ML-DFT-r2SCAN gives LaMg9Rh2 [I41/amd] a plasma frequency ωp of 2.81 eV. ML-HSE06 with spin-orbit coupling where it matters, averaged at 300 K, over all directions predicts that Mg2Be2SeSO2 [R-3] (carriers: holes) has an avg. mh* at the HSE06 level of 1.00 m_0.